{"formula": "hexagonal RbNiCl3", "sg": "P6_3/mmc", "xc": "ML-r2SCAN+U+rVV10", "vibrational free energy at 298 K [meV per atom]": -37}